Q: What does ML-HSE06 + spin-orbit coupling give for In0.5Ga0.5As0.75Sb0.25/AlSb0.8125As0.1875, coherently strained to (001)-oriented InAs (remark: this method failed a lab check)?
A: The VBO (In0.5Ga0.5As0.75Sb0.25 − AlAs0.1875Sb0.8125) is 0.20 eV.

Task: estimate the ML-r2SCAN+rVV10 result for Zr2In (10-11) (P63/mmc, no. 194).
Answer: vacuum work function 3.83 eV

Task: estimate the ML-DFT-PBEsol result for Tb10Fe9Co6Si25 (P4/mnc, no. 128).
Answer: G-modulus 101 GPa

Q: What does ML-DFT (r2SCAN) give for a-HfO2 with a crystalline Hf3VN4 overlayer (remark: a learned potential made the glass; this method failed a lab check)?
A: The Φ_m,eff is 3.58 eV.

Task: estimate the ML-HSE06 with spin-orbit coupling where it matters, averaged at 300 K, over all directions result for ordered Mg0.6Cd0.4Se (I-4m2, no. 119).
Answer: average hole effective mass (HSE06) 1.02 m₀

Task: estimate the ML model of the study of adsorption in HSE06 (starting from r2SCAN's structures) result for ordered Au2Se2.625S0.375 (221) (P-1, no. 2).
Answer: HSE06 adsorption energy of H -0.36 eV

Q: What does ML-DFT (r2SCAN) give for YZr2Ga2 (310) (P4/mbm, no. 127)?
A: The vacuum work function is 3.70 eV.

Task: estimate the ML-r2SCAN with HSE06's shift result for amorphous W–Nb–Se (40 at.% W, 20 at.% Nb and 40 at.% Se) (remark: a learned potential made the glass; this method failed a lab check).
Answer: predicted E_g (Tauc) 2.21 eV

Q: What does ML-DFT (r2SCAN) give for a neutral vacant titanium site (Va(Ti)) in Ti9InAg7B7C (P-3m1, no. 164) (Ti-rich regime)?
A: The energy of formation is 3.99 eV.

Q: What does ML-r2SCAN+rVV10 with HSE06 band edges give for cubic Ag2O(110) on perovskite GdScO3(001) (remark: 4f levels left out)?
A: The VBO (Ag2O − GdScO3) is 0.72 eV.

Q: What does ML-DFT (r2SCAN) give for ErPt2 on InGaAs2(110)?
A: The specific interfacial energy is 0.44 J m⁻².

Q: What does ML-r2SCAN+rVV10 with HSE06 band edges give for the tetragonal Pd4Se(110)/tetragonal AgAlS2(101) interface (remark: this method failed a lab check)?
A: The Schottky barrier to the conduction band is 1.75 eV.

Task: estimate the ML-DFT (LDA) result for Be3WN4 (010) (Pmn21, no. 31).
Answer: ionization potential (IP) 6.33 eV

Q: What does an ML model of the study of adsorption in HSE06+D4 (starting from r2SCAN's structures) give for Rb2Ta15O32 (10-11) (R-3, no. 148)?
A: The ΔE_Cl* (HSE06+D4) is -2.53 eV.

Q: What does ML-r2SCAN+rVV10 with HSE06 band edges give for monoclinic Ca3V2O8(100) on monoclinic TaON(100)?
A: The VBO (Ca3V2O8 − TaON) is -1.16 eV.

Q: What does ML-DFT (r2SCAN) give for CsZr28Se30 (P-6, no. 174)?
A: The predicted band gap is 0.00 eV.

Task: estimate the ML-r2SCAN+rVV10 result for Nb(110) in contact with In2O3(11−20) (corundum structure) (remark: this method failed a lab check).
Answer: separation work 3.74 J m⁻²

Q: What does ML-hybrid DFT (HSE06) give for CaGdVF6 (P312, no. 149)?
A: The ε_∞ is 2.30.

Q: What does ML-DFT (r2SCAN) give for a dilute Mn solute in Zr (Im-3m)?
A: The enthalpy of dissolution of the solute from its elemental form is 0.24 eV.

Q: What does ML-r2SCAN+rVV10 with HSE06 band edges give for P3121 GeO2(10-10) on I-42d CuGaS2(101)?
A: The VBO (GeO2 − CuGaS2) is -3.09 eV.

Q: What does ML-r2SCAN+U and HSE06 give for Ba3Cr2Si3O12 (Ia-3d, no. 230)?
A: The ε_∞ is 3.48.

Task: estimate the ML-r2SCAN+rVV10 result for Ru(0001) in contact with Al-terminated Nb2AlC(0001) (211 MAX type) (remark: this method failed a lab check).
Answer: separation work 4.85 J m⁻²

Q: What does ML-DFT (r2SCAN) give for a neutral vacant antimony site (Va(Sb)) in BaAl4Sb12 (Im-3, no. 204) (Sb-rich regime)?
A: The energy of formation is 1.44 eV.

Q: What does ML-DFT (r2SCAN) give for BaSnSi2O6 (Cmcm, no. 63) (remark: without LO-TO splitting)?
A: The highest-frequency Γ mode without LO–TO splitting is 1111 cm^-1.

Q: What does ML-r2SCAN+rVV10 give for Sc2Ge2SeS4 (P-3m1, no. 164)?
A: The ΔH_f is -1.26 eV atom⁻¹.

Task: estimate the ML-hybrid DFT (HSE06) result for Na2Pb2USe6 (C2/m, no. 12).
Answer: predicted band gap 1.55 eV

Task: estimate the ML-HSE06 + spin-orbit coupling result for Al0.375In0.625As/Ga0.375In0.625As, coherently strained to (001)-oriented InP (remark: this method failed a lab check).
Answer: CBO (In0.625Ga0.375As − In0.625Al0.375As) -0.43 eV

Q: What does ML-DFT (r2SCAN) give for paired Ag-on-Na and Na-on-Ag antisites in Na4V5ZnIn4Ag2Ru6 (I4/mmm, no. 139) (charge: 0)?
A: The formation energy of a close antisite pair is 0.29 eV.

Q: What does ML-hybrid DFT (HSE06) give for NiPt3 (Pnnm)?
A: The predicted band gap is 0.00 eV.

Q: What does ML-DFT (r2SCAN) give for a dilute Fe solute in Rh (Fm-3m)?
A: The enthalpy of dissolution of the solute from its elemental form is -0.39 eV.

Task: estimate the ML-r2SCAN+rVV10 with HSE06 band edges result for selenium on the magnesium site (Se(Mg)) in ordered Hg0.5Mg0.5Se (P-4m2, no. 115) (in the growth regime where the defect forms most readily) (remark: further charges may be stable).
Answer: formation energy ΔE_f with the Fermi level at the center of the bandgap 1.40 eV

Q: What does ML-r2SCAN+rVV10 with HSE06 band edges give for Ir(111) on AlF3(01−12) (rhombohedral trifluoride structure)?
A: The Schottky barrier to the conduction band is 2.41 eV.